ML-HSE06 + spin-orbit coupling predicts that In0.25Ga0.75As0.125P0.875/In0.5Al0.5As0.375P0.625 on InP(001) (remark: this method failed a lab check) has a valence band offset Ev(In₀.₂₅Ga₀.₇₅As₀.₁₂₅P₀.₈₇₅) − Ev(In₀.₅Al₀.₅As₀.₃₇₅P₀.₆₂₅) of 0.33 eV.
ML-HSE06 + spin-orbit coupling predicts that Si/Al0.75Ga0.25P on AlAs0.375P0.625(001) (remark: this method failed a lab check) has a valence band offset Ev(Si) − Ev(Al₀.₇₅Ga₀.₂₅P) of 0.61 eV.